Provenance: each value below was estimated by a machine-learned model emulating the named method, and none was calculated or measured. Some random noise has been added.

Going by ML-predicted r2SCAN, the relaxed work of adhesion for the potassium (110)/wurtzite-type gallium nitride (10-10) interface after the addition of 2.25 ML of sulfur (remark: not checked against measurements) should be 0.03 J/m².
For the binding energy (positive if they attract) (between neutral defects) of a vacancy–iron defect pair (Va_{Zn}–Fe_{Zn}) in zinc-blende ZnS (F-43m), ML-predicted HSE06 yields about 3.4 eV.
ML-predicted r2SCAN best-site segregation energy for the Mo3Ga/silicon (001) interface with an extra oxygen atom between lattice sites (remark: an idealized interface): about -0.6 eV.
ML-predicted r2SCAN+rVV10 predicts the relaxed film-substrate work of separation for aluminum (001) bonded to rock salt-type magnesium oxide (001) with a sheet density of 1.1e15 hydrogen atoms per cm² in between (remark: this method failed a lab check: a work of adhesion's change between two substrates) to be 0.5 J/m².
We report the ML-predicted r2SCAN+rVV10 relaxed work of separation (impurity left on the energetically preferred surface) for platinum (001) on wolframite-type indium tantalate (010) with 13.1 atoms of chlorine per square nanometre where the two meet (remark: this method failed a lab check: a work of adhesion's change between two substrates) as 0.4 J/m².
According to ML-predicted r2SCAN, the dopant segregation energy for one phosphorus atom in place of a host Si atom at the Zr5Te4 (relaxed from COD 8101423)/silicon (001) interface (remark: an idealized interface) equals -2.3 eV.
Method: ML-predicted HSE06; property: binding energy (positive if they attract) (between neutral defects); structure: a defect pair of a Te substitutional on O and interstitial Ni in rutile titanium(IV) oxide; value: -0.7 eV.
ML-predicted HSE06 predicts the interstitial detachment energy (cost of moving the added interstitial far from the cluster, all species neutral) for an extra tantalum atom between lattice sites trapped by a single As3V defect in diamond-cubic Ge (Fd-3m) to be 2.7 eV.
Within ML-predicted r2SCAN+rVV10, the relaxed separation work (lower of the values for leaving the impurity on the film or on the substrate) for nickel (111) deposited over a sheet density of 5.7e14 oxygen atoms per cm² on TaN-terminated tantalum nitride (11-21) (ε-TaN type) (remark: this method has passed no lab check, and failed one on pairs that react) comes to about 1.30 J/m².
The ML-predicted HSE06 binding energy (positive = bound) for neutral pair from neutral constituents for Cl on N's site next to interstitial Zr in h-BN (P63/mmc) is about 1.99 eV.
